- Ga3AlO4F4 in C2: ML-r2SCAN incompressibility 151 GPa